Calculated results with some random noise added

An Al-for-Hf substitution next to an O vacancy in polar orthorhombic HfO₂ in Pca2₁ was studied in approximate hybrid DFT (HSE06), where its binding energy (isolated defects minus complex) for (Al_Hf–V_O)⁻¹ formed from Al_Hf⁻¹ + V_O⁰ equals 0.28 eV.
Cr hopping between interstitial positions in rhombohedral YOF (triply positive, unpaired electrons: 3) was studied in approximate DFT (r2SCAN) (remark: r2SCAN's barrier changed by +0.56 eV from the smaller supercell to the larger, so it may not be converged in the cell's size; In r2SCAN the search met a form with two or more host atoms on other elements' sites, 2.6 eV under the path's top), where its Em in the (0 0 1) plane equals 2.91 eV.
Within approximate hybrid DFT (HSE06), Si on Zr's site next to interstitial F in monoclinic ZrO2 in P21/c (remark: some electrons of Si_Zr–F_i(-3) may be the host's own; Si_Zr–F_i can rearrange into a lower defect) is found to have a (−1/−3) charge transition level above the VBM of 4.99 eV.
An Al-for-B substitution next to a N vacancy in h-BN was studied in approximate hybrid DFT (HSE06), where its binding energy (isolated defects minus complex) for (Al_B–V_N)⁺¹ formed from Al_B⁰ + V_N⁺¹ equals 2.65 eV.
Within approximate hybrid DFT (HSE06), a Si-for-Sc substitution next to a Si-for-Sc substitution in bixbyite Sc₂O₃ (remark: some electrons of Si_Sc–Si_Sc(-4) may be the host's own) is found to have a (−2/−4) charge transition level below the CBM of 0.39 eV.
Al on Ga's site next to Sn on Ga's site in beta-Ga2O3 in C2/m was studied in approximate hybrid DFT (HSE06), where its binding energy (isolated defects minus complex) for neutral pair from neutral constituents equals -0.14 eV.
Within approximate hybrid DFT (HSE06), a S-for-C substitution next to interstitial C in 4H-SiC in P6₃mc is found to have a binding energy (isolated defects minus complex) for (S_C–Cᵢ)⁺¹ formed from S_C⁺² + Cᵢ⁻¹ of 1 eV.
Within approximate DFT (r2SCAN), Ge hopping between interstitial positions in diamond-cubic C (doubly positive) is found to have a ΔEm for 3D migration of 5.2 eV.
O-vacancy-assisted migration of O-site S in ZnO (doubly positive) was studied in approximate DFT (r2SCAN), where its Em in the (0 0 1) plane equals 1.69 eV.
Within approximate hybrid DFT (HSE06), Sn hopping between interstitial positions in MgO (doubly positive) is found to have a ΔEm for 3D migration of 1.71 eV.
A C interstitial next to a F interstitial in Si was studied in approximate hybrid DFT (HSE06), where its binding energy (isolated defects minus complex) for (Cᵢ–Fᵢ)⁰ formed from Cᵢ⁻¹ + Fᵢ⁺¹ equals 2.32 eV.
Al-vacancy-assisted migration of Al-site Hf in AlN (doubly negative) was studied in approximate hybrid DFT (HSE06), where its ΔEm for 3D migration equals 3.04 eV.
A N-for-O substitution next to an Al vacancy in alpha-Al₂O₃ was studied in approximate hybrid DFT (HSE06) (remark: N_O–v_Al(+2) can rearrange into a lower defect; N_O–v_Al can rearrange into a lower defect), where its (+4/+2) charge transition level above the VBM equals 0.91 eV.
An Al-for-Ge substitution in α-quartz GeO₂ was studied in approximate hybrid DFT (HSE06), where its (+1/0) charge transition level above the VBM equals 0.5 eV.
A B-for-Si substitution next to a Cu interstitial in alpha-quartz SiO₂ in P3₂21 was studied in approximate hybrid DFT (HSE06), where its binding energy (isolated defects minus complex) for neutral pair from neutral constituents equals 6.18 eV.
Within approximate hybrid DFT (HSE06), As hopping between interstitial positions in zircon-type HfSiO₄ (triply positive) is found to have a ΔEm for 3D migration of 2.09 eV.
Within approximate hybrid DFT (HSE06), N on O's site next to interstitial H in InGaZnO4 in P2/m (an ordered alloy) is found to have a binding energy (isolated defects minus complex) for (N_O–Hᵢ)⁰ formed from N_O⁻¹ + Hᵢ⁺¹ of 1.29 eV.
Within approximate hybrid DFT (HSE06), Ca on Ga's site in wurtzite GaN in P63mc is found to have a (+1/0) charge transition level above the VBM of -0.22 eV.
A Sn substitutional next to a Li interstitial in Ge was studied in approximate hybrid DFT (HSE06), where its binding energy (isolated defects minus complex) for (Sn_Ge–Liᵢ)⁺¹ formed from Sn_Ge⁰ + Liᵢ⁺¹ equals 0.41 eV.
An indium–phosphorus divacancy in InP was studied in approximate hybrid DFT (HSE06) (remark: v_In–v_P(+2) can rearrange into a lower defect; at or just beyond a band edge in HSE06), where its (+2/+1) charge transition level above the VBM equals -0.18 eV.
Within approximate hybrid DFT (HSE06), a Mo vacancy in 2H-MoS₂ is found to have a (0/−1) charge transition level above the VBM of 0.44 eV.
Within approximate DFT (r2SCAN), Ga migration by the interstitial mechanism in Y2O3 in Ia-3 (bixbyite, charge +3) is found to have a ΔEm for 3D migration of 1.28 eV.
A C-for-O substitution next to a N-for-O substitution in HfZrO₄ in Pc (an ordered alloy) was studied in approximate hybrid DFT (HSE06) (remark: a level of C_O–N_O may be missing), where its binding energy (isolated defects minus complex) for (C_O–N_O)⁻³ formed from C_O⁻² + N_O⁻¹ equals -0.54 eV.
Within approximate hybrid DFT (HSE06), a Br-for-Te substitution next to a Cd vacancy in CdTe is found to have a (+1/−1) charge transition level above the VBM of 0.31 eV.